* Ba₆CuPd (P3̄1m): ML-r2SCAN plasma frequency 1.9 eV
* Li10Mn5V10Br6O30F4 (C2/m): ML-r²SCAN+U K_0 64 GPa